These calculated values have been blurred a little, so none is exact

Crystal; Space group; System; Functional; Remark; Result
o-HfO2; Pca21; complex of Si substituting for Hf and Y on the Hf site; approximate HSE06; -; binding energy (positive if they attract) (Si_Hf(0) + Y_Hf(-1) → Si_Hf–Y_Hf(-1)) 0.41 eV
4H-SiC; P63mc; nearest-neighbour pair of the Sc_Si substitutional defect and Be at a site normally held by Si; approximate HSE06; Be_Si–Sc_Si can rearrange into a lower defect; position of the -2/-3 level above the VBM 2.3 eV